# ML estimates (not first-principles results)

We ran ML-DFT-r2SCAN on a neutral vacant lanthanum site in La3In2Si3Hg [P-62m] (La-rich) and found that its formation energy E_f is 3.29 eV.

We ran ML-r²SCAN+rVV10 on ZrCaF6 [Cmme] and found that its m_h* is 4.0 m0.